{"compound": "Sb4O3Se3", "space_group": "Cm", "method": "ML-r2SCAN+D4", "shear modulus G [GPa]": 17}
{"compound": "Ir₃CrNa₄S₈", "space_group": "R3̄m", "method": "ML-r²SCAN", "shear modulus G [GPa]": 43}
{"compound": "ordered CoGa₀.₅Al₀.₅", "space_group": "Fm3̄m", "method": "ML-r²SCAN", "shear modulus G [GPa]": 114}
{"compound": "YPdCuGa2", "space_group": "I-4m2", "method": "ML-r²SCAN", "shear modulus G [GPa]": 27}